Neural-network predictions for real and hypothetical materials (not calculations):

Within ML-r²SCAN with HSE06 band edges, antisite Sr on the Ba sublattice in As4 Ba1 Sr5 in P-3m1 (in the growth limit that most favours this defect) (remark: further charges may be stable) is found to have a formation energy with Fermi level in mid gap of 0.05 eV. Within ML-r²SCAN+rVV10 with HSE06 band edges, a S monovacancy in Hg1 Mg2 S3 Se6 Th3 in P213 (in the growth limit that most favours this defect) (remark: further charges may be stable) is found to have a formation energy with Fermi level in mid gap of 1.75 eV. Within ML-r²SCAN with HSE06 band edges, substitutional Nd on the Lu site in lutetium niobate (LuNbO4) in P2/c (in the growth limit that most favours this defect) (remark: further charges may be stable) is found to have a formation energy with Fermi level in mid gap of 0.29 eV. Within an ML model of the study of a defect (r²SCAN, against HSE06's band edges), substitutional Mn on the Bi site in Bi14 O24 S1 in Cm (remark: further charges may be stable) is found to have a defect's formation energy in mid-gap, under the growth that favours it of 1.03 eV.